HgMoO4 (space group P-1) / ML-r²SCAN / vibrational free energy (200 K): 46.3 meV/atom
MgCd4Se5 (space group P3m1) / ML-r²SCAN / vibrational free energy (200 K): -9.8 meV/atom
Ca3FeAs3 (space group P63/m) / ML-r²SCAN / vibrational free energy (200 K): 4.9 meV/atom
Ge2Te (space group P4/nmm) / ML-r²SCAN+rVV10 / vibrational free energy (200 K): -8.7 meV/atom
La6TeO12 (space group R-3) / ML-r²SCAN / vibrational free energy (200 K): 40.6 meV/atom
Na2MgP4O12 (space group P4/nbm) / ML-r²SCAN / vibrational free energy (200 K): 86.1 meV/atom
AcGaHfO5 (space group C2/c) / ML-r²SCAN / vibrational free energy (200 K): 47.1 meV/atom
NdVO3 (space group C2/c) / ML-r²SCAN+U / vibrational free energy (200 K): 51.0 meV/atom
C17H13N3O (space group P321) / ML-r²SCAN / vibrational free energy (200 K): 201.0 meV/atom
Ba8ThIn2P2S20 (space group R-3m) / ML-r²SCAN+rVV10 / vibrational free energy (200 K): 9.2 meV/atom
La9NbV3FeN16 (space group P1) / ML-r²SCAN / vibrational free energy (200 K): 44.9 meV/atom
ordered ZnSiAs1.5P0.5 (space group C2) / ML-r²SCAN / vibrational free energy (200 K): 25.3 meV/atom